compound; space group; system; method; remark; ε(−/0) − E_v [eV]
Ba16OTe15; Im-3m, No. 229; Te-on-Ba antisite defect; ML-r²SCAN with HSE06 band edges; further charges may be stable; 1.36
cubic CaF2; -; Li-on-Ca substitution; ML-r²SCAN with HSE06 band edges; further charges may be stable; 2.35